Compound & Space group & Case & Method & Total energy change on exchanging the positions of two nearby atoms [eV] \\
\hline
Co1 S8 Sc4 & C2/m, No. 12 & Co_Sc + Sc_Co antisite pair, charge: 0 & ML-r2SCAN meta-GGA & 1.08 \\
Ni3 O8 Pa2 & C2/m, No. 12 & Pa_Ni + Ni_Pa antisite pair, charge: 0 & ML-r²SCAN+U & 2.03 \\
DyNiAl$_2$ & Cmcm, no. 63 & Dy and Ni on each other's sites, charge: 0 & ML-r2SCAN meta-GGA & 3.84 \\
La3Ni2Pt2Ge4 & Immm & Ni and Pt on each other's sites, charge: 0 & ML-r2SCAN meta-GGA & 0.21 \\
Fe2 Ge1 N4 Zn1 & I$\bar{4}$2m, No. 121 & Fe_Ge + Ge_Fe antisite pair, charge: 0 & ML-r2SCAN meta-GGA & 1.10 \\
In2GaCoS2 & P21 & In and Co on each other's sites, charge: 0 & ML-r²SCAN+rVV10 & 2.66 \\
Ge1 Si1 & P6$_3$/m, No. 176 & Ge_Si + Si_Ge antisite pair, charge: 0 & ML-r2SCAN meta-GGA & -0.01 \\
Cs2 Na1 & P$\bar{3}$m1, No. 164 & Cs_Na + Na_Cs antisite pair, charge: 0 & ML-r2SCAN meta-GGA & 0.04 \\
CaAu11Zn & C2/m & Au and Zn on each other's sites, charge: 0 & ML-r2SCAN meta-GGA & 0.12 \\
Ga1 In7 Sb8 & F$\bar{4}$3m, No. 216 & Ga_In + In_Ga antisite pair, charge: 0 & ML-r²SCAN+rVV10 & -0.15 \\
As1 Co7 & P$\bar{6}$m2, No. 187 & As_Co + Co_As antisite pair, charge: 0 & ML-r²SCAN+rVV10 & 1.21 \\
RbSi3As3 & Pmn21 & Rb and Si on each other's sites, charge: 0 & ML-r2SCAN meta-GGA & 3.51 \\